ML-HSE06+SOC gives the interface of In0.1875Ga0.8125As0.25Sb0.75 with In0.9375Al0.0625As0.875Sb0.125 on a (001) GaSb substrate (remark: this method failed a lab check) a ΔEc (second layer relative to the first layer) of -0.46 eV. ML-rev-vdW-DF2 gives cubic Li16TeSeCl12 (space group #225) a formation energy per atom of -1.79 eV atom⁻¹. ML-DFT (r2SCAN) predicts that tetragonal PmScGe (space group #139) has a room-temperature resistivity of 80 micro-ohm cm. ML-DFT (r2SCAN) predicts that tetragonal Y3AlC3 (space group #140) has a ħω_p of 2.41 eV.